- Cr2Ni2SbAsO10 (space group C2/c): ML-HSE06 high-frequency dielectric constant ε∞ 4.7
- Hf3Ta6Ge4Sb3N2 (space group P4/mmm): ML-PBEsol + SOC ρ(300 K) 43 μΩ-cm
- AgSiON (space group Pmc2_1): ML-HSE06 formation energy per atom -1.2 eV atom⁻¹
- NaMg2ZnF7 (space group P-1): ML-r2SCAN (remark: without LO-TO splitting) top zone-centre optical mode 554 cm⁻¹
- Ba3Sn4Ge2 (space group P3m1): ML-r2SCAN Drude plasma frequency 1.7 eV
- Mn2Ni9Bi (space group P4/mmm): ML-r2SCAN formation energy per atom -0.1 eV atom⁻¹
- Ge11H9NO4 (space group P-1): ML-r²SCAN+rVV10 average electron effective mass 1.0 m0
- BaxCa1−xZrO3 (x = 0.5)/BaZrO3 interface on a (001) LaScO3 substrate: an ML model of a dielectric-dependent hybrid + SOC (remark: this method failed a lab check) CBO (BaZrO3 relative to Ba0.5Ca0.5ZrO3) -0.3 eV
- glassy Ti-Si-B (37 at.% Si and 17 at.% B, balance Ti): ML-r2SCAN (remark: a learned potential made the glass; the modulus is about 15% above a fully relaxed glass's) elastic modulus 171 GPa
- Pr2Be2SnO7 (space group P-42_1m): ML-r2SCAN high-frequency dielectric constant ε∞ 3.8
- a-ZrO2 covered by crystalline Co3NbN4, with 4.5 O/nm² at the interface: ML-r2SCAN (remark: a learned potential made the glass; this method failed a lab check) EWF 4.8 eV
- AlFeB2O6 (space group P2_1/c), Cl_{O} defect, at the defect's most favorable μ limit: ML-r²SCAN with HSE06 band edges (remark: further charges may be stable) formation energy for EF in the middle of the band gap 2.4 eV
- Fe2InNiO6 (space group P1): ML-r²SCAN+U hole effective mass 2.0 m0
- Zr3Sc4TiGa3Sn (space group P4/mmm): ML-r2SCAN estimated E_gap 0.0 eV
- TiTa3Si2 (space group Fmm2), neutral Va_{Si} defect, silicon chemical potential at its upper limit: ML-r2SCAN formation energy E_f 3.6 eV
- Mn2ZnIn (space group Fm-3m): ML-r2SCAN Drude plasma frequency 5.4 eV
- monoclinic BiVO4(010) grown on rhombohedral Bi2Te2Se(0001): ML-r²SCAN+rVV10 with HSE06 band edges VBO (BiVO4 relative to Bi2Te2Se) -2.3 eV
- orthorhombic BaPd(010)/pyroxene-type BiGaO3(001) junction: ML-r²SCAN+rVV10 (remark: this method failed a lab check) work of separation W_sep 1.1 J m-2
- Ra2MnTa2O8 (space group C2/c): ML-r²SCAN+U formation energy per atom -3.1 eV atom⁻¹
- Sr3P (space group Pnma), (201) facet: ML-PBEsol work function 2.5 eV
- hexagonal Nb2AlC(0001)/cubic Ge(111) stack: ML-r²SCAN+rVV10 with HSE06 band edges (remark: this method failed a lab check) ΦBn 0.6 eV
- Cd2In4Ca3 (space group I4/mmm), (001) surface: ML-r2SCAN work function 3.3 eV
- AgIn2Ga9 (space group P4/mmm): ML-r2SCAN estimated E_gap 0.0 eV
- rock-salt InTe(111)/orthorhombic Ag3PS4(110) stack: ML-r²SCAN+rVV10 with HSE06 band edges (remark: this method failed a lab check) ΦBn 1.1 eV
- V2FeBe2Si (space group Cmcm), (041) facet: ML-r2SCAN specific surface energy 2.7 J m-2
- Mg2C (space group Fm-3m), interstitial H: an ML model of the study of a defect (r²SCAN, against HSE06's band edges) (remark: further charges may be stable) defect formation energy at mid-gap under the most favorable growth conditions 0.7 eV
- K(110) on B-ended ScB2(11−21) (aluminium diboride structure): ML-r²SCAN+rVV10 (remark: this method failed a lab check) work of separation W_sep 1.4 J m-2
- glassy silicon titanium yttrium oxide (Si0.58Ti0.34Y0.08O1.96): ML-r²SCAN with HSE06's shift (remark: a learned potential made the glass; this method failed a lab check) estimated Tauc gap 4.6 eV
- Y2ZnGeO6 (space group I-42m), (101) facet, from the bulk band edges: ML-HSE06 ionisation energy 6.6 eV
- Sc3Ge2Au9Se11 (space group P2_1/c): ML-r2SCAN high-frequency dielectric constant ε∞ 11
- Zn3Ga3SnPd (space group Im-3m), (211) facet: ML-r2SCAN specific surface energy 0.6 J m-2
- Y5Sn2Se2 (space group Cmce): ML-r2SCAN estimated E_gap 0.0 eV